Q: What does ML-r2SCAN give for La₃Rh₄Ge₁₃ in Pm3̄n?
A: The density of electronic states at ε_F is 0.333 per eV per atom.

Task: estimate the ML-r2SCAN result for Ti9Mn3Rh16 in P222.
Answer: density of electronic states at ε_F 0.440 per eV per atom

Task: estimate the ML-r2SCAN+rVV10 result for Y₂InAs in Cmcm.
Answer: density of electronic states at ε_F 0.438 per eV per atom

Task: estimate the ML-r2SCAN result for Ga10Ge5Ir3Pd12 in R-3m.
Answer: density of electronic states at ε_F 0.311 per eV per atom

Task: estimate the ML-r2SCAN result for Ti₂MoZn in Fm3̄m.
Answer: density of electronic states at ε_F 0.85 per eV per atom

Q: What does ML-r2SCAN give for Zr₃Ta₄SeS₈ in C2/m?
A: The density of electronic states at ε_F is 0.292 per eV per atom.

Task: estimate the ML-r2SCAN result for W₅Ga₂Pd in I4̄m2.
Answer: density of electronic states at ε_F 0.404 per eV per atom

Task: estimate the ML-r2SCAN result for La₆Au₅Sn in Cmmm.
Answer: density of electronic states at ε_F 0.76 per eV per atom

Task: estimate the ML-r2SCAN result for YAl2Sn4Ge3 in Immm.
Answer: density of electronic states at ε_F 0.364 per eV per atom

Task: estimate the ML-r2SCAN+rVV10 result for Ag6TeO2 in C2/m.
Answer: density of electronic states at ε_F 0.0572 per eV per atom

Task: estimate the ML-r2SCAN result for Sr₃Ag₂Al₄ in C2/m.
Answer: density of electronic states at ε_F 0.506 per eV per atom

Q: What does ML-r2SCAN give for ScIr4Zn8 in I4/mmm?
A: The density of electronic states at ε_F is 0.356 per eV per atom.

Task: estimate the ML-r2SCAN result for La₂MgPdFe₈ in R3̄m.
Answer: density of electronic states at ε_F 0.74 per eV per atom

Q: What does ML-r2SCAN give for Hf₄Pt₂ZnAl in R3̄m?
A: The density of electronic states at ε_F is 0.585 per eV per atom.

Task: estimate the ML-r2SCAN+rVV10 result for Mn₇In₃Ni₁₄Bi₇P₂ in Pmna.
Answer: density of electronic states at ε_F 0.403 per eV per atom

Q: What does ML-r2SCAN give for ZrPt₁₂Sb₃ in P4/mmm?
A: The density of electronic states at ε_F is 0.630 per eV per atom.